formula	space group	functional	wavelength (dip in reflectance) [nm]
NiCo9Cr2	P4/mmm	ML-r2SCAN meta-GGA	456
Ir2TaSc	Fm-3m	ML-r2SCAN meta-GGA	567
La3AsTe2	Immm	ML-r²SCAN+rVV10	702
Sc5Zr3	P4/mmm	ML-r2SCAN meta-GGA	463